Surrogate-model predictions

Q: What does ML-r²SCAN+rVV10 give for hexagonal Zn (0001)/cubic BAs (111)B (remark: this method failed a lab check: work of separation)?
A: The work per unit area to separate the interface into two free surfaces is 1.75 J/m^2.

Task: estimate the ML-r²SCAN+rVV10 result for cubic AlP (100)/kesterite Cu2ZnGeTe4 (001).
Answer: work per unit area to separate the interface into two free surfaces 1.33 J/m^2

Q: What does ML-r²SCAN+rVV10 give for TiSi2 (001) (C54 structure) covered by Au (111) (remark: this method has passed no lab check, and failed one on pairs that react)?
A: The reversible work per unit area to separate the interface into two free surfaces is 2.44 J/m^2.

Task: estimate the ML-r²SCAN+rVV10 result for P63/mcm Hf5Al3N(10-11) on P63/mmc Zr2InN(10-10).
Answer: work per unit area to separate the interface into two free surfaces 1.9 J/m^2

Q: What does ML-r²SCAN+rVV10 give for tetragonal Hf2Si (211)/orthorhombic YSi (001)?
A: The work per unit area to separate the interface into two free surfaces is 2.35 J/m^2.

Q: What does ML-r²SCAN+rVV10 give for TaN-ended Ta2N (10−11) (ε-Fe2N structure) covered by Cu (111) (remark: this method has passed no lab check, and failed one on pairs that react)?
A: The reversible work per unit area to separate the interface into two free surfaces is 2.6 J/m^2.

Q: What does ML-r²SCAN+rVV10 give for BaO-ended BaZrO3 (001) (cubic perovskite structure) covered by Cu3Au (111) (remark: this method failed a lab check: a work of adhesion's change between two substrates)?
A: The reversible work per unit area to separate the interface into two free surfaces is 0.93 J/m^2.

Task: estimate the ML-r²SCAN+rVV10 result for cubic ZrN (100)/hexagonal MoS2 (0001) (remark: this method failed a lab check: work of separation).
Answer: work per unit area to separate the interface into two free surfaces 1.11 J/m^2

Q: What does ML-r²SCAN+rVV10 give for tetragonal Ga2AsP (100) [zincblende (110)]/orthorhombic Pb2OClF (010)?
A: The work per unit area to separate the interface into two free surfaces is 0.56 J/m^2.

Task: estimate the ML-r²SCAN+rVV10 result for InSe (0001) [P63/mmc]/orthorhombic MgTe2O5 (010).
Answer: work per unit area to separate the interface into two free surfaces 0.25 J/m^2

Q: What does ML-r²SCAN+rVV10 give for TaN (10-11) [P-62m]/hexagonal Mo2GaC (10-12)?
A: The work per unit area to separate the interface into two free surfaces is 3.1 J/m^2.

Q: What does ML-r²SCAN+rVV10 give for trigonal Ag2F (10-10)/β-Mo2N (101)?
A: The work per unit area to separate the interface into two free surfaces is 2.88 J/m^2.